Surrogate-model predictions for real and hypothetical materials (not first-principles results)

ML-r2SCAN run on amorphous SiO₂/HfO₂ with a mixed-oxide dipole layer (75% B, 25% Tc) (remark: a learned potential made the glass; this method failed a lab check; the HfO2 is largely crystalline) finished: Vth change = -0.252 V
ML-r2SCAN run on silver, dilute limit of Zn doping finished: solution energy relative to the elemental solute = -0.06 eV